# Properties predicted by machine learning for known or invented materials

a β-AlGaO3/β-(AlxIn1−x)2O3 (x = 0.75) heterostructure, strained to β-Al1.25Ga0.75O3 (−201) was studied in an ML model of a dielectric-dependent hybrid + spin-orbit coupling (remark: this method failed a lab check), where its valence-band offset (β-AlGaO3 minus β-Al1.5In0.5O3) equals -0.2 eV.

Cs3BaLaSbAs3O14 (P2_12_12_1) was studied in ML-r2SCAN, where its shear modulus of elasticity equals 21 GPa.

Pm-3m NdCd(100) on Pnma MgB4(001) was studied in ML-r²SCAN+rVV10 (remark: this method failed a lab check), where its interfacial work of separation equals 2.9 J/m^2.

Within ML-r²SCAN, without spin-orbit coupling, over all directions, Lu3MgZrN5 (P3m1) is found to have an electron effective mass of 0.4 m_0.

Within ML-r²SCAN+rVV10 with HSE06 band edges, Rh(111)/B-type pentoxide-structured Ta2O5(100) is found to have a φBn of 1.2 eV.

Sr vacancy in CsSrSb (P4/nmm) (in the growth that favours it most) was studied in ML-r²SCAN+rVV10 with HSE06 band edges (remark: further charges may be stable), where its defect formation energy at mid-gap equals 1.7 eV.

Within ML-r²SCAN and r²SCAN+rVV10, C11H14BCoF4 (Cc) is found to have an electronic dielectric constant of 2.7.

C2/c ZnSiO3(100) on P4mm BaTiO3(110) was studied in ML-r²SCAN+rVV10 with HSE06 band edges, where its valence-band offset (ZnSiO3 minus BaTiO3) equals -0.9 eV.

Within ML-r²SCAN+rVV10, the ZnF2(100)/hexagonal MoTe2(0001) interface, fit 2 (remark: this method failed a lab check) is found to have an interfacial work of separation of 0.3 J/m^2.

Within ML-r2SCAN, BaN4 (P-1) is found to have a plasma frequency of 2.7 eV.

Within ML-r2SCAN, SrNiGe3 (I4mm) is found to have a resistivity ρ at 300 K of 19 μΩ·cm.

CsTlSe (I4/mmm) was studied in ML-HSE06, where its estimated bandgap energy equals 1.7 eV.

Within ML-r²SCAN with HSE06's shift, amorphous As37Sb53Te10 (remark: a learned potential made the glass; this method failed a lab check) is found to have an estimated Tauc bandgap Eg of 0.3 eV.

Within ML-r²SCAN+U, CeZnB5O10 (P2_1/c) is found to have an electron effective mass of 48 m_0.

Within ML-r²SCAN with HSE06 band edges, VCoSi on 6H-SiC(0001) (remark: this method failed a lab check) is found to have a φBn of 0.9 eV.

Within ML-r²SCAN+rVV10 with HSE06 band edges, Au(001)/Sr-terminated orthorhombic perovskite-structured SrHfO3(010) is found to have a φBn of 3.4 eV.